Note: every value here is a machine-learned estimate of the named method's result; none was calculated or measured. Some random noise has been added.

For a system consisting of a complex of interstitial boron and a bromine-for-nitrogen substitution in c-BN, the ML-estimated HSE binding energy (positive if they attract) (between neutral defects) is about -0.30 eV.
With exchange and correlation described by ML-estimated HSE, the pairing energy for neutral pair from neutral constituents (energy released on pairing) for the complex formed by a lanthanum-on-cerium substitution and a nitrogen-on-oxygen substitution (LaCe–NO) in ceria (CeO2) is about -0.22 eV.
Note that the ML-estimated HSE association energy (energy released on pairing, with all species neutral) for the Fe_W substitutional defect directly beside one niobium atom adsorbed on the sheet in monolayer WS2 is 3.4 eV.
At the ML-estimated HSE level, the defect-pair binding energy for the hydrogen adatom and the platinum-on-Mo substitution in adjacent positions in the monolayer MoSe2 lattice (remark: all defects neutral) is about 1.79 eV.
Result for P on Be's site next to interstitial Mo in wurtzite BeO (P63mc), ML-estimated HSE level, binding energy (positive if they attract) (between neutral defects): 1.78 eV.
Our ML-estimated HSE estimate of the pair binding energy (energy of the isolated neutral defects minus that of the neutral pair) for the S_Se substitutional defect adjacent to phosphorus substituting for Se in monolayer WSe2 is 0.45 eV.
The ML-estimated HSE functional places the binding energy (positive if they attract) (between neutral defects) for C_O–Zr_i in cubic Y2O3 at 6.6 eV.
We report the ML-estimated HSE E_b for neutral pair from neutral constituents (isolated defects minus complex) for a pair made of an As monovacancy and a Nb dopant on an In site in CuAu-I ordered InGaAs₂ (atomically ordered alloy) as 0.6 eV.
For the binding energy for a single cobalt adatom in the first coordination shell of carbon on the Mo sublattice in monolayer MoS2 (remark: all defects neutral), the ML-estimated HSE value is 4.45 eV.
Estimated binding energy (positive if they attract) (between neutral defects) for a scandium–platinum defect pair (Sc_i–Pt_i) in HfSiO4 (No. 141) (ML-estimated HSE): 1.98 eV.
The ML-estimated HSE value of the pair binding energy (> 0 is attractive) for neutral pair from neutral constituents for the Ag-Cd pair (AgB–CdB) in h-BN is 1.5 eV.
Next is a N–S defect pair (N_O–S_O) in baddeleyite (zirconia), where ML-estimated HSE puts the pairing energy (neutral defects, > 0 is attractive) at 0.3 eV.
ML-estimated HSE | a H interstitial defect adjacent to substitutional N on the O site in wurtzite beryllium oxide | binding energy of the complex (energy cost of separating the pair) for neutral pair from neutral constituents | about 5.8 eV
For a system consisting of the silver-cobalt pair (Ag_Sn–Co_i) in rutile SnO2, the ML-estimated HSE complex binding energy for neutral pair from neutral constituents (positive if bound) is 3.2 eV.
